ML-r²SCAN+rVV10 gives YInSe₃ (Cm, #8) a mean electron effective mass of 0.35 electron masses.
ML-r2SCAN predicts that RaNiN3 (C2/m) has a mean electron effective mass of 4.1 electron masses.